Surrogate-model predictions

According to ML-estimated r2SCAN+rVV10, the Sb (0001) (R-3m)/NiB (111) (Cmcm) interface has a separation work of 1 J m-2.
According to ML-estimated r2SCAN+rVV10, Fm-3m K2O(110) on C2/m SrBi2O4(100) has a separation work of 0.39 J m-2.
According to ML-estimated r2SCAN+rVV10, the Pt (111) (Fm-3m)/LaSb (100) (Fm-3m) interface has a separation work of 2.62 J m-2.
According to ML-estimated r2SCAN+rVV10, Fddd Ag2SO4(011) on I-42d CuInSe2(110) has a separation work of 0.84 J m-2.
According to ML-estimated r2SCAN+rVV10, P63/mmc TaS2(0001) on P-6m2 GaSe(0001) (remark: this method failed a lab check: work of separation) has a separation work of 0.3 J m-2.
According to ML-estimated r2SCAN+rVV10, the Ba2CaWO6 (112) (I4/m)/CrSBr (001) (Pmmn) interface has a separation work of 0.39 J m-2.
At the ML-estimated r2SCAN+rVV10 level, the SrTa2O6 (100) (Pnma)/CaZrO3 (001) (Pnma) interface shows a separation work of 2.5 J m-2.
At the ML-estimated r2SCAN+rVV10 level, the MoSi2 (001) (I4/mmm)/Ca3PN (110) (Pm-3m) interface (remark: this method failed a lab check: work of separation) shows a separation work of 1.22 J m-2.
According to ML-estimated r2SCAN+rVV10, C2/c Cu6Sn5(110) on Fm-3m ScN(100) (remark: this method failed a lab check: work of separation) has a separation work of 1.44 J m-2.
According to ML-estimated r2SCAN+rVV10, the WS2 (0001) (P6_3/mmc)/As2S3 (010) (P2_1/c) interface has a separation work of 0.26 J m-2.
According to ML-estimated r2SCAN+rVV10, the ZrTe (11-20) (P-6m2)/Na2HgO2 (001) (I4/mmm) interface (remark: this method failed a lab check: work of separation) has a separation work of 1.3 J m-2.
At the ML-estimated r2SCAN+rVV10 level, the MoN-ended MoN (11−20)/Hf (0001) interface (remark: this method has passed no lab check, and failed one on pairs that react) shows an ideal work of separation (W_sep) of 4.67 J m-2.